* cubic cesium lead fluoride (110)/orthorhombic Gd₃GaO₆ (110) heterojunction: ML-r²SCAN+rVV10 with HSE06 band edges (remark: 4f levels left out) valence offset (film less substrate) 1.52 eV
* Y₃Ge₅/β-Ga₂O₃ (001) Schottky junction: ML-r²SCAN with HSE06 band edges (remark: this method failed a lab check) electron barrier -0.02 eV